Estimated by a model fitted to DFT

| Crystal | System | Theory | Remark | Result |
|---|---|---|---|---|
| In0.5Ga0.5As, with In and Ga in alternate (001) planes (the real alloy is mostly random) | Si_As-Zn_Ga pair | ML-HSE06 | shallow levels aren't counted | thermodynamic -1/-2 level above the valence band 0.46 eV |
| 4H-SiC | F at a C site next to Zn on the C site | ML-HSE06 | shallow levels aren't counted | location of ε(+1/0) above the valence band edge 1.8 eV |